Estimates, from a fitted model

For each compound: ML-estimated Debye θ [K]; ML-estimated enthalpy of formation from the elements [eV/atom]; ML-estimated bulk modulus [gigapascals]
In9La26Sn8 | 186 -0.67 48
HfRh2Si | 313 -1.06 220
AlBSc | 663 -0.70 120
Cr0.17Pt0.83 | 274 -0.15 260
CaO6 | 310 -0.84 25
LaNi2P0.37Ge1.63 | 328 -0.76 110
Si0.5Mo5N2.5 | 473 -0.38 340
Cr2Sb2Sr | 214 -0.44 51
LuSn2 | 231 -0.57 68
Co4Sb10Sn2Yb | 269 -0.27 90
Co1.54Fe0.46CrGa | 392 -0.15 180
Cu2NdSb2 | 245 -0.59 78
Ag2Bi2In2Se3Te4 | 152 -0.32 34
As2CaP3RbZn6 | 300 -0.57 54
Cd2Mo | 255 0.19 100
AuRh2Ge2 | 262 -0.38 170
Ce3H5Pt6 | 222 -0.75 120
InTa | 253 -0.01 140
Fm-3m Pd0.8Cu0.2 | 288 -0.05 180
Ge2In4IrLa | 228 -0.49 90
Pr3Pt3Sb4 | 221 -1.15 110
Ce2Co2GeNiPt2 | 229 -0.69 120
Li3Mn2SbO6 | 521 -2.09 120
Mo4O8Re2 | 380 -1.70 210
CsCl0.99I0.01 | 171 -2.31 18
Fe2O12Si3Sr3 | 597 -2.97 140
BaCuSb | 250 -0.75 49
Pmc21 SPbSe1.8Mn0.2O8 | 254 -1.24 36
P63/mcm Cr5Ge3B | 485 -0.18 140
SrHoSi3 | 355 -0.62 69
BaNi0.57Co1.43As2 | 278 -0.66 69
Zr2.4Ni2Sn0.6 | 315 -0.58 140